LuMn5N5O5 (Pmmn), neutral N vacancy, N-rich by ML-r²SCAN => defect formation energy 0.45 eV
monoclinic In₃KS₅ (C2/m) by ML-r²SCAN => bulk modulus 39.2 GPa
1L BiOBr/In(001) by ML-r2SCAN+rVV10 => unrelaxed work of separation 0.29 J/m²
CeBiTe3 (Pnma), Te on Bi's site by ML-HSE (remark: further charges may be stable) => transition level above valence band (0/-1) 0.79 eV
cubic Rh₈Ir₁₂Cu₃Fe (P4̄3m), neutral vacant Fe site (Va_Fe), Fe-rich by ML-r²SCAN => defect formation energy 2.26 eV
triclinic C₁₂H₁₆N₂O₅S (P1̄) by ML-r2SCAN+rVV10 => hole mass 10.6 m_e
orthorhombic MnCa₂Te₃ (Cmcm) by ML-r2SCAN+rVV10 => mean lattice thermal conductivity with one isotope of each element at 300 K by the Boltzmann equation in r2SCAN 1.48 W/(m K)
amorphous Hf80Zr16Ta4 oxide by ML-r²SCAN (remark: a learned potential made the glass) => static dielectric constant 20.1